A machine-learned model estimated all of the following values to approximate the stated functional; they are not calculations or measurements. Some random noise has been added.

We consider vanadium monoboride (101) (CrB structure) coated with Cu3Au(111), with 1.2e15 N atoms per square centimetre at the boundary (remark: this method has passed no lab check, and failed one on pairs that react), for which the ML-estimated r²SCAN+rVV10 interfacial work of separation (both surfaces relaxed, impurity retained by the one that binds it more strongly) is 1.49 J m-2.
With the ML-estimated hybrid DFT (HSE06) functional, the binding energy of the complex (energy cost of separating the pair) for neutral defects for a complex of Li at an interstitial site and a Na atom occupying a Ga lattice site in GaP (gallium monophosphide) works out to about 2.16 eV.
Checked the ML-estimated hybrid DFT (HSE06) association energy (energy released on pairing) for neutral pair from neutral constituents for Bi on Al's site next to interstitial H in zinc-blende AlAs and got 0.9 eV.
For a system consisting of Zr on Ga's site next to interstitial Cr in zinc-blende GaSb (F-43m), the ML-estimated hybrid DFT (HSE06) binding energy (positive if they attract) (between neutral defects) is 1.12 eV.
In the ML-estimated hybrid DFT (HSE06) description of a Ni_i-Ag_Ge pair in germanium, the pairing energy for neutral pair from neutral constituents (positive if bound) is 1.4 eV.
For interstitial Au next to interstitial O in cubic Y2O3 (Ia-3), the ML-estimated hybrid DFT (HSE06) pairing energy for neutral pair from neutral constituents (positive means attraction) is 1.9 eV.
The ML-estimated DFT (r2SCAN) value of the relaxed film-substrate work of separation for the interface between silver(111) and hafnium oxide (111) (baddeleyite structure) containing Cl impurities at 8.2e14 cm⁻² (remark: not checked against measurements) is 0.22 J m-2.
Turning to the complex formed by Al incorporated on the Ga sublattice and a F interstitial defect in monoclinic gallium oxide, the ML-estimated hybrid DFT (HSE06) binding energy of the complex for neutral defects (positive means attraction) amounts to about 1.2 eV.
